Rough figures, taken from calculations and perturbed at random

Within approximate hybrid DFT (HSE06), Zn<sub>In</sub>–C<sub>P</sub> in InP is found to have a binding energy (positive if they attract) (between neutral defects) of -0.18 eV. Within approximate hybrid DFT (HSE06), V<sub>O</sub>–Hf<sub>Y</sub> in cubic Y<sub>2</sub>O<sub>3</sub> is found to have a binding energy (positive if they attract) (Hf_Y(+1) + v_O(0) → Hf_Y–v_O(+1)) of 0.58 eV. V<sub>O</sub>–Cl<sub>O</sub> in α-Al<sub>2</sub>O<sub>3</sub> (R-3c, No. 167) was studied in approximate hybrid DFT (HSE06) (remark: the host may rearrange around Cl_O–v_O(-2); a lower state of Cl_O–v_O(-2) may be missing; the host may rearrange around Cl_O(-1)), where its binding energy (positive if they attract) (Cl_O(-1) + v_O(-1) → Cl_O–v_O(-2)) equals 2.15 eV. N<sub>i</sub>–N<sub>i</sub> in AlN was studied in approximate hybrid DFT (HSE06), where its transition level above valence band (+2/+1) equals 1.76 eV. Within approximate hybrid DFT (HSE06), Ag<sub>i</sub> migration in C (Fd-3m, No. 227) (diamond-cubic, 1+ charge state) is found to have a migration barrier (in all three dimensions) of 3.92 eV. V<sub>B</sub>–Si<sub>B</sub> in cubic BAs (F-43m, No. 216) was studied in approximate hybrid DFT (HSE06), where its binding energy (positive if they attract) (Fermi level at the valence band's top) equals 0.41 eV. Within approximate hybrid DFT (HSE06), Cu<sub>i</sub>–C<sub>O</sub> in monoclinic HfO<sub>2</sub> (remark: the host may rearrange around C_O–Cu_i(-3); a level of C_O–Cu_i may be missing) is found to have a transition level above valence band (-1/-3) of 5.56 eV. Within approximate hybrid DFT (HSE06), F<sub>i</sub>–Si<sub>Zr</sub> in monoclinic ZrO<sub>2</sub> (remark: the host may rearrange around Si_Zr–F_i(0); Si_Zr–F_i can rearrange into a lower defect) is found to have a transition level above valence band (0/-1) of 1.54 eV. Within approximate DFT (r2SCAN), Al<sub>i</sub> migration in In<sub>2</sub>O<sub>3</sub> (Ia-3, No. 206) (bixbyite, 3+ charge state) is found to have a migration barrier (in all three dimensions) of 1.93 eV. Within approximate hybrid DFT (HSE06), Zr<sub>La</sub>–Si<sub>La</sub> in hexagonal La<sub>2</sub>O<sub>3</sub> (P-3m1, No. 164) is found to have a binding energy (positive if they attract) (Si_La(+1) + Zr_La(+1) → Si_La–Zr_La(+2)) of 0.15 eV. C on O's site next to a vacancy of O in HfZrO4 (Pc) (an ordered alloy) was studied in approximate hybrid DFT (HSE06) (remark: the host may rearrange around C_O–v_O(+6); C_O–v_O(+6) may not be converged), where its transition level above valence band (+6/+3) equals 2.45 eV. Within approximate DFT (r2SCAN), Li<sub>i</sub> migration in SnO<sub>2</sub> (P4<sub>2</sub>/mnm, No. 136) (rutile, 1+ charge state) is found to have a migration barrier (along [0 0 1]) of 0.15 eV.